Surrogate-model predictions

* CrB-type NiB(110)/rhombohedral RbLuSe₂(0001) interface: ML-estimated r2SCAN+rVV10 (remark: this method failed a lab check: work of separation) work of separation 0.52 J/m^2